Machine-learning estimates, not calculations

{"formula": "orthorhombic Ti6Ge5 (010) on a bcc Li (100) substrate", "xc": "ML-predicted r2SCAN+rVV10", "separation work [J/m²]": 1.88}
{"formula": "cubic Mg2Sn (110) on a cubic RbCl (100) substrate", "xc": "ML-predicted r2SCAN+rVV10", "separation work [J/m²]": 0.34}
{"formula": "hexagonal Ru (10-11) on a B2 TbMg (100) substrate", "xc": "ML-predicted r2SCAN+rVV10", "separation work [J/m²]": 3.96}
{"formula": "P63/mmc Ta2GaC(0001) on Pm-3m TiTc(111)", "xc": "ML-predicted r2SCAN+rVV10", "separation work [J/m²]": 4.89}
{"formula": "orthorhombic CaAg (001) on a WC-type ZrTe (10-10) substrate", "xc": "ML-predicted r2SCAN+rVV10", "separation work [J/m²]": 1.18}
{"formula": "Fm-3m Ag(100) on P63/mmc Zr(0001)", "xc": "ML-predicted r2SCAN+rVV10", "separation work [J/m²]": 3.07}
{"formula": "TiO2 (101) [I41/amd] on an orthorhombic Sr2PdO3 (001) substrate", "xc": "ML-predicted r2SCAN+rVV10", "separation work [J/m²]": 1.07}
{"formula": "tetragonal Ni2B (110) on an AlB2-type YSi2 (10-10) substrate", "xc": "ML-predicted r2SCAN+rVV10", "separation work [J/m²]": 4.58}
{"formula": "bcc Nb (100) on a cubic Nb3Al2C (100) substrate", "xc": "ML-predicted r2SCAN+rVV10", "separation work [J/m²]": 4.59}
{"formula": "hexagonal Cd (0001) on a hexagonal AlN (11-20) substrate", "xc": "ML-predicted r2SCAN+rVV10", "remark": "this method failed a lab check: work of separation", "separation work [J/m²]": 0.84}
{"formula": "fcc Ag (111) on a trigonal Sm2O2S (0001) substrate", "xc": "ML-predicted r2SCAN+rVV10", "remark": "this method failed a lab check: work of separation", "separation work [J/m²]": 0.65}
{"formula": "fcc Ag (110) on a rhombohedral NaLuS2 (10-14) substrate", "xc": "ML-predicted r2SCAN+rVV10", "remark": "this method failed a lab check: work of separation", "separation work [J/m²]": 0.93}
{"formula": "Tl (0001) on VSi2 (0001) (C40 type)", "xc": "ML-predicted r2SCAN+rVV10", "remark": "this method has passed no lab check, and failed one on pairs that react", "ideal work of separation (W_sep) [J/m²]": 1.37}
{"formula": "defect chalcopyrite ZnIn2Te4 (100) on an orthorhombic Ba2PdF6 (100) substrate", "xc": "ML-predicted r2SCAN+rVV10", "separation work [J/m²]": 0.34}
{"formula": "tetragonal Cr5B3 (112) on a trigonal TiS2 (0001) substrate", "xc": "ML-predicted r2SCAN+rVV10", "remark": "this method failed a lab check: work of separation", "separation work [J/m²]": 2.21}
{"formula": "CuAu (101) on ZrO2 (001) (baddeleyite structure)", "xc": "ML-predicted r2SCAN+rVV10", "remark": "this method failed a lab check: a work of adhesion's change between two substrates", "ideal work of separation (W_sep) [J/m²]": 1.05}